Estimated by a model fitted to DFT

Calculations on Al on Hf's site next to Te on O's site in monoclinic HfO2 in P21/c with ML-predicted HSE06 (remark: shallow levels aren't counted) yield a transition level above valence band (+1/-1) of 2.43 eV.

Calculations on Ga on C's site next to Sc on Si's site in 4H-SiC in P63mc with estimated HSE06 yield a binding energy (positive if they attract) (Fermi level at the valence band's top) of 1.63 eV.

Calculations on migration of the Si interstitial in tetragonal zirconium dioxide (net charge 0) with ML-estimated r2SCAN yield a migration barrier of 1.27 eV.

With surrogate HSE06, we obtain for Cd_Si–Kᵢ in α-quartz silicon dioxide a binding energy (positive if they attract) (between neutral defects) of 7.45 eV.

With surrogate r2SCAN, we obtain for Co-vacancy-assisted migration of Co-site Lu in fluorite-type cobalt disilicide a migration barrier of 2.79 eV.

Calculations on C_N–Si_N in α-gallium(III) nitride with ML-estimated HSE06 (remark: shallow levels aren't counted) yield a transition level below conduction band (-1/-2) of 0.94 eV.

With ML-estimated HSE06, we obtain for C_O–V_O in theta-aluminum oxide (remark: shallow levels aren't counted) a transition level above valence band (+2/+1) of 2.49 eV.

Calculations on As on In's site next to I on P's site in zinc-blende InP in F-43m with estimated HSE06 (remark: shallow levels aren't counted) yield a transition level above valence band (+2/0) of 1.19 eV.